# Values estimated by a neural network (not first-principles results)

* Sc$_{3}$MgRu$_{2}$ (#123), Mg and Sc on each other's sites, charge: 0: ML-DFT-r2SCAN energy required to interchange two atoms on nearby lattice sites 1.03 eV
* CaMoON$_{2}$ (#1): ML-DFT-r2SCAN electronic part of the relative permittivity (ε$_{el}$) 9.4
* bilayer ThTe$_{3}$: ML-r²SCAN+rVV10 (remark: this method failed a lab check) energy per unit area required to separate the layers 0.294 J/m²
* interface of SrHfO$_{3}$ with NaNbO$_{3}$ on a (001) Ba$_{0.5}$Sr$_{0.5}$Hf$_{0.75}$Ti$_{0.25}$O$_{3}$ substrate: an ML model of a dielectric-dependent hybrid with spin–orbit coupling (remark: this method failed a lab check) VBO (SrHfO$_{3}$ − NaNbO$_{3}$) -0.70 eV
* amorphous Te$_{49}$Ge$_{32}$As$_{12}$Se$_{7}$: ML-r²SCAN+rVV10 (remark: a learned potential made the glass) material density 5.23 g cm⁻³
* KReCl$_{4}$ (#63): ML-r²SCAN+rVV10 effective mass (holes) 4.8 mₑ
* CaP$_{2}$ (#14), evaluated at temperature T = 300 K: ML-DFT-r2SCAN lattice thermal conductivity κ$_{l}$ in the absence of isotopic disorder 2.14 W/(m·K)
* Zr$_{2}$AuAs(110) (#59): ML-DFT-r2SCAN surface energy σ 1.29 J/m²
* amorphous Te$_{64}$Sb$_{14}$Ge$_{11}$Se$_{11}$: an ML model of a learned potential mass density ρ$_{m}$ 5.54 g cm⁻³
* BaOsO(100) (#129): ML-r²SCAN+rVV10 E$_{vac}$ − E$_{F}$ 2.29 eV
* C$_{17}$H$_{13}$BrO$_{2}$Se (#2): ML-r²SCAN+rVV10 effective mass (holes) 7.5 mₑ
* interface of GaP$_{0.0625}$As$_{0.9375}$ with Mg$_{0.875}$Cd$_{0.125}$S on a (001) GaAs substrate: ML-HSE06 with spin–orbit coupling (remark: this method failed a lab check) CBO (Cd$_{0.125}$Mg$_{0.875}$S − GaAs$_{0.9375}$P$_{0.0625}$) 0.31 eV
* Bi$_{3}$(TeO$_{6}$)(ScO$_{3}$) (#173), Pb incorporated on the Bi sublattice, under the most favorable growth conditions for the defect: ML-r²SCAN with HSE06 band edges (remark: further charges may be stable) energy of defect formation with the Fermi level at the gap centre 0.15 eV
* R-3m LaCuO2(01-12) on I4/mmm WSi2(110): ML-r²SCAN+rVV10 (remark: this method failed a lab check) work per unit area to separate the interface into two free surfaces 1.51 J/m²
* crystalline Hf$_{3}$WN$_{4}$/a-ZrO$_{2}$ interface, interfacial oxygen 4.5 nm⁻²: ML-DFT-r2SCAN (remark: a learned potential made the glass) work of separation W$_{sep}$ without relaxation 5.53 J/m²
* RbGaTe$_{2}$ (#15): ML-r²SCAN+rVV10 predicted band gap E$_{g}$ 1.62 eV
* Ti$_{3}$B$_{4}$(001) [Immm]/Cu(111) [Fm-3m] interface, coincidence cell 2: ML-r²SCAN+rVV10 (remark: this method failed a lab check) work per unit area to separate the interface into two free surfaces 3.08 J/m²
* YSbSe$_{3}$ (#11), Te incorporated on the Sb sublattice: ML-r²SCAN+rVV10 with HSE06 band edges (remark: further charges may be stable) (+1/0) donor level above the valence band 0.58 eV
* KErTe2 (R-3m), (0001) surface, from the bulk band edges: ML-DFT-HSE06 (remark: 4f levels left out) valence band maximum below the vacuum level 2.02 eV
* NaNO$_{2}$ (#44): ML-r²SCAN+rVV10 (remark: without LO-TO splitting) top zone-centre optical mode 1392 cm⁻¹
* Cu$_{2}$TaInSe$_{4}$ (#82): ML-DFT-r2SCAN electronic part of the relative permittivity (ε$_{el}$) 9.1
* V$_{3}$Fe$_{2}$TeH$_{6}$O$_{12}$ (#11), evaluated at temperature T = 300 K: ML-DFT-r2SCAN lattice thermal conductivity κ$_{l}$ in the absence of isotopic disorder 5.3 W/(m·K)
* Sr$_{3}$SbP(010) (#62), from the bulk band edges: ML-DFT-HSE06 valence band maximum below the vacuum level 3.33 eV
* Si$_{2}$BiSb$_{3}$O$_{10}$ (#60): ML-DFT-r2SCAN (remark: without LO-TO splitting) top zone-centre optical mode 1059 cm⁻¹
* Hf$_{4}$RhCu (#65): ML-r²SCAN+rVV10 shear modulus μ 66 GPa
* In0.0625Al0.9375P/GaAs0.3125P0.6875 on InP(001): ML-HSE06 with spin–orbit coupling (remark: this method failed a lab check) VBO (In$_{0.0625}$Al$_{0.9375}$P − GaAs$_{0.3125}$P$_{0.6875}$) -0.62 eV
* Fe$_{4}$AsP$_{3}$O$_{14}$ (#7): ML-DFT-r2SCAN shear modulus μ 48.4 GPa
* Nd$_{2}$Mo$_{4}$O$_{15}$ (#2): ML-DFT-r2SCAN (remark: without LO-TO splitting) top zone-centre optical mode 984 cm⁻¹
* KNO$_{2}$(100) (#57): ML-r²SCAN+rVV10 valence band maximum below the vacuum level 5.18 eV
* TaCu$_{2}$As$_{3}$S$_{8}$N$_{8}$ (#36): ML-r²SCAN+rVV10 shear modulus μ 9.4 GPa
* NiSi$_{2}$B$_{29}$As$_{31}$ (#8): ML-DFT-r2SCAN shear modulus μ 112 GPa
* amorphous Hf0.6Nb0.4O2.2 on Si: ML-r²SCAN with hybrid band edges (remark: a learned potential made the glass; this method failed a lab check) conduction band offset (Hf$_{0.6}$Nb$_{0.4}$O$_{2.2}$ relative to Si) 0.57 eV